ML-HSE06+SOC predicts that In0.125Al0.875Sb/Hg0.4375Cd0.1875Mg0.375Se on AlSb(110) (remark: this method failed a lab check) has a conduction band offset Ec(Hg0.4375Cd0.1875Mg0.375Se) − Ec(In0.125Al0.875Sb) of -1.39 eV.
ML-r2SCAN+rVV10 gives a (100)-oriented monoclinic Mg3Ga4Te9 surface in C2, No. 5 a γ_surf of 0.49 J/m².
ML-r2SCAN+rVV10 with HSE06 band edges gives monolayer PdSe2 on CoSi2(111) (remark: this method failed a lab check) an electron injection barrier of 1.02 eV.
ML-HSE06 gives Nb2Pt9Cu in P4/mmm a predicted band gap of 0.00 eV.